Learned estimates of DFT results for possibly hypothetical materials (not first-principles results).

At the ML-r2SCAN level, Dy4Mn2In5 (space group P2/m) (remark: 4f moments left out) shows a spin polarization P of the electric current of 21 %.
According to ML-r2SCAN+rVV10, Ru(0001) grown on ZnO(0001)A has a minimum interfacial distance of 2.1 angstrom.
According to ML-r2SCAN+rVV10 shifted to the HSE06 gap, N22H24Er2O16 (space group R-3) (remark: 4f levels left out) has a predicted E_onset − E_g of 0.04 eV.
At the ML-r2SCAN level, Zr4PtGe (space group P4/mcc) shows a daylight transmittance of a 10 nm film of 24 %.